Estimates, from a fitted model

For each compound: ML-estimated band gap [eV]; ML-estimated melting temperature T_m [K]
Sr2CaInSb3: 0.59, 1400
Li2HC3N3O3: 5.40, 590
Sn0.3Ge0.7Se (Pnma): 1.04, 840
BiOBr0.4I0.6: 1.83, 920
HfP2Se6: 1.76, 970
GeP4Se8: 1.74, 680
BaMo4Se13: 1.00, 1100
ZnTe0.95S0.05: 2.21, 1500
YbZnAsO: 1.28, 1700
Ca0.95Mn0.05ScO3: 2.84, 2100
Dy2SnSe5: 0.85, 1600
CsGe2N3: 3.21, 1500
As0.93P0.07: 0.67, 790
Al(BrO3)3: 5.26, 570
BaTb2Tm6S13: 2.17, 1900
CdGa1.6In0.4S4: 3.21, 1300
As0.2InS3Sb0.8: 1.78, 930
Cd0.05In0.96Se0.04As0.95: 0.56, 1100
Al2SnPbSe6: 1.69, 1100
AgInO1.96Se0.04: 2.51, 1600
Ga1.8Al0.2FeS4: 1.74, 1400
K3Bi0.17Sb1.83I9: 1.91, 770
Li6Lu2Cd3Si3O15: 4.76, 1600
triclinic Te2Mo3O7Br10 (P-1): 1.89, 550